Estimated by a model fitted to DFT

surrogate r²SCAN+rVV10 predicts that a BaNbO3(110)/ScAl3(111) junction has a work of separation of 1.49 J/m².

surrogate r²SCAN+rVV10 gives a TaO2(101)/Cu2GeTe3(121) junction a work of separation of 1.32 J/m².

surrogate r²SCAN+rVV10 gives the WC-terminated W2C(110) (ζ-Fe2N type)–Pt3Sn(111) interface (remark: this method has passed no lab check, and failed one on pairs that react) a work of separation of 3.73 J/m².

surrogate r²SCAN+rVV10 gives an Y2C3(110)/ThIr5(10-10) junction a work of separation of 3.57 J/m².

surrogate r²SCAN+rVV10 predicts that a Hf(0001)/YGa2(0001) junction has a work of separation of 3.41 J/m².

surrogate r²SCAN+rVV10 predicts that I-42d CuGaSe2(101) on I-42d MgGeP2(101) has a work of separation of 0.9 J/m².

surrogate r²SCAN+rVV10 predicts that an YGe(010)/BaTi2O5(001) junction (remark: this method failed a lab check: work of separation) has a work of separation of 0.92 J/m².

surrogate r²SCAN+rVV10 gives Pm-3m Cu3Au(100) on Fm-3m Pd(110) a work of separation of 4 J/m².

surrogate r²SCAN+rVV10 gives a Pt3Ge2(001)/MgI2(0001) junction (remark: this method failed a lab check: work of separation) a work of separation of 0.25 J/m².

surrogate r²SCAN+rVV10 gives a MgAl2O4(100)/LiAlSi(100) junction a work of separation of 2.65 J/m².

surrogate r²SCAN+rVV10 predicts that a Ti5Se4(100)/Pd(100) junction has a work of separation of 2.48 J/m².

surrogate r²SCAN+rVV10 predicts that the BeAl2O4(100) (olivine type)–Cu3Au(111) interface (remark: this method failed a lab check: a work of adhesion's change between two substrates) has a work of separation of 1.53 J/m².

surrogate r²SCAN+rVV10 gives a Mg(0001)/NbTe4(111) junction a work of separation of 1.01 J/m².

surrogate r²SCAN+rVV10 gives P6/mmm YGa2(10-11) on Pnnm InS(010) (remark: this method failed a lab check: work of separation) a work of separation of 1.58 J/m².

surrogate r²SCAN+rVV10 predicts that a CaI2(0001)/Sc2S3(001) junction has a work of separation of 0.26 J/m².

surrogate r²SCAN+rVV10 gives a TiB(001)/HgIn(01-12) junction a work of separation of 2.47 J/m².